Machine-learning estimates for real and hypothetical materials

| compound | space group | system | theory | remark | result |
|---|---|---|---|---|---|
| trigonal scandium vanadium chloride (ScVCl$_6$) | P$\bar{3}$1c | - | ML-r2SCAN meta-GGA | - | bulk modulus 11.9 GPa |
| BiB14Rh14O40 | Cmcm | - | ML-r2SCAN+rVV10 | - | shear modulus 92 GPa |
| Ir2Si on H-terminated diamond(110) | - | - | ML-r2SCAN with HSE06 band edges | this method failed a lab check | electron barrier 4.91 eV |
| InGaS3 | P31c | Zr on Ga's site | ML-HSE06 hybrid DFT | further charges may be stable | transition level above valence band (+1/0) 2.13 eV |
| TiC/Ge(110) | - | - | ML-r2SCAN with HSE06 band edges | this method failed a lab check | electron barrier 0.46 eV |
| tetragonal intermetallic Ca$_2$Au$_3$ZnGa$_4$ | P$\bar{4}$m2 | V$_{\mathrm{Au}}^{0}$, Au-rich limit | ML-r2SCAN meta-GGA | - | defect formation energy 1.29 eV |
| monoclinic yttrium niobium sulfide (YNbS$_4$) | P2/c | - | ML-r2SCAN meta-GGA | - | hole mass 0.83 m_e |
| monoclinic Np$_4$O$_3$F$_9$ | C2 | - | ML-HSE06 hybrid DFT | - | electronic permittivity 3.72 |
| (011)-oriented orthorhombic intermetallic RhGa surface | Pnma | - | an ML model of the study of adsorption in HSE06 (starting from r2SCAN's structures) | - | adsorption energy of OH by HSE06 0.08 eV |
| trigonal intermetallic CsRb$_3$K$_2$Bi$_2$ | P3m1 | evaluated at temperature T = 300 K | ML-r2SCAN+rVV10 | - | isotopically pure lattice thermal conductivity 0.43 W/(m K) |
| monoclinic lanthanum nickel tin sulfide (La$_2$NiSnS$_6$) | P2$_1$/c | (100) face | ML-r2SCAN+rVV10 | - | ionization energy 5.90 eV |
| CuAu(101) on ZnAl2O4(001) (spinel structure) | - | - | ML-r2SCAN+rVV10 with HSE06 band edges | - | electron barrier 2.82 eV |